Machine-learning estimates, not calculations

According to ML-predicted r2SCAN+rVV10, the hafnium oxide (100) (Pca21)/beryllium sulfide (110) (F-43m) interface has an ideal work of separation (W_sep) of 0.91 J/m^2.

According to ML-predicted r2SCAN+rVV10, the nickel monosilicide (011) (Pnma)/silver aluminum sulfide (101) (I-42d) interface (remark: this method failed a lab check: work of separation) has an ideal work of separation (W_sep) of 1.45 J/m^2.